Estimated by a model fitted to DFT

| Crystal | Method | Remark | Result |
|---|---|---|---|
| cubic Pd13Te3(111)/cubic LaRu2(111) | ML-r2SCAN+rVV10 | - | work of separation per unit area 3.71 J/m^2 |
| I4/mcm Fe2B(001) on Pnnm RuP2(010) | ML-r2SCAN+rVV10 | this method failed a lab check: work of separation | work of separation per unit area 3.54 J/m^2 |
| cubic AuZn(111)/tetragonal CoGa3(111) | ML-r2SCAN+rVV10 | - | work of separation per unit area 2.2 J/m^2 |
| rhombohedral Ni3C(10-14)/γ′-Cu3Al(100) | ML-r2SCAN+rVV10 | - | work of separation per unit area 3.63 J/m^2 |
| Pm-3m K3OI(110) on Fm-3m BaF2(110) | ML-r2SCAN+rVV10 | - | work of separation per unit area 0.56 J/m^2 |
| cubic LuMg(110)/rhombohedral RbDyO2(10-14) | ML-r2SCAN+rVV10 | this method failed a lab check: work of separation | work of separation per unit area 1.39 J/m^2 |
| rhombohedral Bi(01-12)/orthorhombic Pd3Te2(110) | ML-r2SCAN+rVV10 | - | work of separation per unit area 1.27 J/m^2 |
| bcc K(100)/cubic LaCd(110) | ML-r2SCAN+rVV10 | - | work of separation per unit area 0.54 J/m^2 |
| orthorhombic RuP2(010)/rhombohedral B6P(01-12) | ML-r2SCAN+rVV10 | - | work of separation per unit area 4.1 J/m^2 |
| tetragonal TaP(001)/rock-salt NdSb(100) | ML-r2SCAN+rVV10 | - | work of separation per unit area 2.81 J/m^2 |
| P63/mmc V2AlC(0001) on Fm-3m LaH2(111) | ML-r2SCAN+rVV10 | - | work of separation per unit area 2.27 J/m^2 |
| body-centered tetragonal In(001)/tetragonal TlInSe2(100) | ML-r2SCAN+rVV10 | this method failed a lab check: work of separation | work of separation per unit area 0.34 J/m^2 |
| Fdd2 Au2O3(010) on Pnma K2SO4(001) | ML-r2SCAN+rVV10 | - | work of separation per unit area 0.65 J/m^2 |
| Immm Sr2PdO3(001) on P63/mmc CaIn2P2(10-10) | ML-r2SCAN+rVV10 | - | work of separation per unit area 0.76 J/m^2 |
| CoAl(110) on ZrN(001) (rock salt structure) | ML-r2SCAN+rVV10 | this method has passed no lab check, and failed one on pairs that react | interface separation energy 2.75 J/m^2 |
| orthorhombic Ag2BaSnS4(001)/tetragonal K2PtCl4(001) | ML-r2SCAN+rVV10 | - | work of separation per unit area 0.23 J/m^2 |
| monoclinic TaTe2(20-1)/fluorite-type NiSi2(111) | ML-r2SCAN+rVV10 | - | work of separation per unit area 0.69 J/m^2 |
| fcc Au(111)/hexagonal ZrNi3(10-10) | ML-r2SCAN+rVV10 | - | work of separation per unit area 3.32 J/m^2 |
| C15 HfMo2(111)/cubic MgSe(100) | ML-r2SCAN+rVV10 | this method failed a lab check: work of separation | work of separation per unit area 1.82 J/m^2 |
| hexagonal VB2(10-12)/zinc-blende ZnTe(110) | ML-r2SCAN+rVV10 | this method failed a lab check: work of separation | work of separation per unit area 1.77 J/m^2 |
| P63/mmc Ti2AlN(10-10) on P63/mmc Hf2S(10-10) | ML-r2SCAN+rVV10 | - | work of separation per unit area 1.48 J/m^2 |
| cubic NiAl(111)/hexagonal NiAs(10-11) | ML-r2SCAN+rVV10 | - | work of separation per unit area 3.1 J/m^2 |
| fcc Au(100)/hexagonal Zr3Al3C5(0001) | ML-r2SCAN+rVV10 | - | work of separation per unit area 3.07 J/m^2 |
| rhombohedral As(0001)/L10 MnPt(110) | ML-r2SCAN+rVV10 | - | work of separation per unit area 1.64 J/m^2 |
| orthorhombic SrCO3(101)/cubic Bi4Si3O12(100) | ML-r2SCAN+rVV10 | - | work of separation per unit area 0.62 J/m^2 |
| oP10-CrB4(100)/cubic MgSe(100) | ML-r2SCAN+rVV10 | this method failed a lab check: work of separation | work of separation per unit area 2.4 J/m^2 |
| fcc Cu(100)/orthorhombic CaCl2(010) | ML-r2SCAN+rVV10 | this method failed a lab check: work of separation | work of separation per unit area 0.53 J/m^2 |
| Pm-3m YAg(100) on Im-3m Nb(110) | ML-r2SCAN+rVV10 | - | work of separation per unit area 2.84 J/m^2 |
| SiC(111)A (F-43m)/rhombohedral CrCl3(0001) | ML-r2SCAN+rVV10 | - | work of separation per unit area 0.45 J/m^2 |
| cubic CeO2(110)/cubic CdTe(110) | ML-r2SCAN+rVV10 | - | work of separation per unit area 0.45 J/m^2 |
| P-6m2 TaN(10-10) on Cmcm HfSi2(010) | ML-r2SCAN+rVV10 | - | work of separation per unit area 2.9 J/m^2 |
| tetragonal TaO2(100)/wurtzite-derived Zn2PN3(100) | ML-r2SCAN+rVV10 | this method failed a lab check: work of separation | work of separation per unit area 0.83 J/m^2 |